Rough figures, taken from calculations and perturbed at random.

According to approximate HSE06, the migration barrier in all three dimensions for vacancy-assisted diffusion of substitutional Na on Zn sites in zinc(II) sulfide (ZnS) (F-43m, cubic, zinc-blende, charge state -3) (remark: The guest and the vacancy have formal charges of one sign, so they may repel, and be kept together only by the definition; In r2SCAN a form with the empty site further from the guest, or the host further rearranged, lies up to 0.3 eV below the lowest compact form; The r2SCAN search in 216 sites also met a path whose top is at only about 0.9 eV) equals 1.41 eV.
Property: conduction band offset (top layer relative to the bottom layer); system: the PtSTe/WSi2N4 vdW heterojunction; approximate r2SCAN+rVV10 with HSE06 band edges value: about -1.0 eV.
The φ_Bp for PtGe2 on β-Ga2O3(010) (remark: this method failed its lab check), according to approximate r2SCAN with HSE06 band edges, is about 3.4 eV.
At the approximate PBE0 level, the charge-state transition level (−/3+) referenced to the VBM for the Li-N pair (Li_Zn–N_O) in indium gallium zinc oxide (InGaZnO4) (P2/m, monoclinic, modeled as an ordered alloy) is 1.63 eV.
For a system consisting of the SnSe/BiBrTe vdW heterojunction, the approximate r2SCAN+rVV10 with HSE06 band edges conduction band offset (top layer relative to the bottom layer) is 1.17 eV.
Our approximate r2SCAN estimate of the migration barrier in all three dimensions for vacancy-assisted diffusion of substitutional vanadium on Rh sites in metallic rhodium (Rh) (Fm-3m, cubic, fcc) is about 1.8 eV.
The single-vacancy formation energy that approximate r2SCAN assigns to Mg migration by the vacancy mechanism in Ag (Fm-3m, fcc, on Ag's site, paired with a vacancy of Ag) is about 0.4 eV.
For the Al-Sc pair (Al_Si–Sc_Si) in 4H-carborundum, approximate HSE06 gives the pairing energy (positive = bound) for neutral pair from neutral constituents as 0.53 eV.
For reference, the approximate r2SCAN activation energy of diffusion for vacancy-assisted diffusion of substitutional Nb on Ir sites in iridium (Ir) (Fm-3m, cubic, fcc) is 3.9 eV.
System: a ThSe2(001) (Pnma)/SrCuAs(11-20) (P6_3/mmc) stack; functional: approximate r2SCAN+rVV10 with HSE06 band edges; valence band offset (film relative to the substrate): -1.0 eV.
With the approximate r2SCAN+rVV10 functional, the work per unit area to separate the interface into two free surfaces for Rh(111) (Fm-3m) grown on SiO2(100) (I-42d) (remark: this method failed a lab check: work of separation) works out to 1.89 J m-2.
Approximate r2SCAN predicts the shift of ΔE_v and ΔE_c (Si − Si0.75Ge0.25) for N substituting for Ge or Si at the Si/Si0.75Ge0.25(001) interface (incorporated dose: 0.83x10^14 at/cm2) (remark: another sort of site lies lower; the alloy is an ordered stand-in; a nearly equal site gives another shift) to be 0.0 eV.
We consider the Mg-N pair (Mg_Sc–N_O) in cubic scandium(III) oxide (Ia-3, cubic), for which the approximate HSE06 charge-state transition level (2+/3+) under the CBM is 4.17 eV.
For a Si-on-N antisite (Si_N) in beta-trisilicon tetranitride, the metastable charge-state transition level (−/0) referenced to the VBM expected from approximate r2SCAN is 2.26 eV.
The approximate HSE06+SOC data give the change in electron Schottky barrier height for the As-doped a-Ni0.50(Si,Ge)0.50/Si0.5Ge0.5 contact (sample 2, dopant on Ge site 4 in plane 3, next to 4 Si) as -0.6 eV.
In approximate r2SCAN, the migration barrier in all three dimensions associated with Se migration by the vacancy mechanism in BAs (F-43m, zinc-blende, on As's site, paired with a vacancy of As, charge 0) (remark: In r2SCAN the search met a form with two or more host atoms on other elements' sites, 4.9 eV under the path's top; The r2SCAN search in 64 sites also met a path whose top is at only about 6.1 eV; The program warned of unstable_filling at the lowest form or on the highest hop, so an electronic state may not be the lowest; At the highest saddle the closed shell isn't the lowest electronic state) is about 7.1 eV.
Note that the approximate r2SCAN free energy of solute segregation to grain boundaries for Co with P in solid solution (400 K) is about -1.22 eV.
As for As interstitial migration in boron nitride (BN) (F-43m, cubic, zinc-blende, charge state -1), the migration barrier in all three dimensions with approximate HSE06 comes out at about 6.93 eV.
